Estimates for ideal, clean interfaces

We ran surrogate r2SCAN+rVV10 on BaZnF$_{4}$ (010) grown on ZnAl$_{2}$S$_{4}$ (110) and found that its work of separation (WoS) is 0.6 J m⁻².

We ran surrogate r2SCAN+rVV10 on CoGa (110) grown on Ga (001) and found that its work of separation (WoS) is 2.1 J m⁻².

When P4/mmm NbRu(101) on P63/mmc InSe(0001) is calculated with surrogate r2SCAN+rVV10 (remark: this method failed a lab check: work of separation), the work of separation (WoS) is 1.7 J m⁻².

We ran surrogate r2SCAN+rVV10 on tetragonal MoO$_{2}$ (100) grown on SiC$_{2}$N$_{4}$ (111) (remark: this method failed a lab check: work of separation) and found that its work of separation (WoS) is 1.2 J m⁻².

We ran surrogate r2SCAN+rVV10 on a film of TiAl (101) on Zr-terminated ZrB$_{2}$ (0001) (aluminium diboride structure) (remark: this method has passed no lab check, and failed one on pairs that react) and found that its interfacial cleavage energy is 3.8 J m⁻².

We ran surrogate r2SCAN+rVV10 on Pt(111) on OsB2(110) (ruthenium diboride structure) (remark: this method has passed no lab check, and failed one on pairs that react) and found that its interfacial cleavage energy is 4.1 J m⁻².

We ran surrogate r2SCAN+rVV10 on P-3m1 Ni2In3(10-10) on Im-3m Ta(110) and found that its work of separation (WoS) is 3.6 J m⁻².

When Al (110) grown on Bi$_{2}$O$_{2}$S (021) is calculated with surrogate r2SCAN+rVV10 (remark: this method failed a lab check: work of separation), the work of separation (WoS) is 1.3 J m⁻².

We ran surrogate r2SCAN+rVV10 on AlTi$_{4}$N$_{3}$ (0001) grown on SrTiO$_{3}$ (100) (remark: this method failed a lab check: work of separation) and found that its work of separation (WoS) is 3.1 J m⁻².

When Pm-3n Nb3Pt(100) on Pbca ZnAs(100) is calculated with surrogate r2SCAN+rVV10 (remark: this method failed a lab check: work of separation), the work of separation (WoS) is 3.2 J m⁻².

We ran surrogate r2SCAN+rVV10 on Cmcm CaAg(010) on Pmc21 AlGaN2(100) [wurtzite (11-20)] (remark: this method failed a lab check: work of separation) and found that its work of separation (WoS) is 1.5 J m⁻².

When RuO$_{2}$ (100) grown on TaB (001) is calculated with surrogate r2SCAN+rVV10, the work of separation (WoS) is 4.1 J m⁻².

When NiAl (110) grown on La$_{2}$BiO$_{2}$ (101) is calculated with surrogate r2SCAN+rVV10, the work of separation (WoS) is 1.6 J m⁻².

When Fm-3m YH2(110) on Pca21 ZrO2(210) is calculated with surrogate r2SCAN+rVV10 (remark: this method failed a lab check: work of separation), the work of separation (WoS) is 1.8 J m⁻².

We ran surrogate r2SCAN+rVV10 on Ag (100) grown on SrF$_{2}$ (110) (remark: this method failed a lab check: work of separation) and found that its work of separation (WoS) is 0.5 J m⁻².

We ran surrogate r2SCAN+rVV10 on SmRh (110) grown on Ca$_{3}$SiO (100) (remark: this method failed a lab check: work of separation) and found that its work of separation (WoS) is 1.3 J m⁻².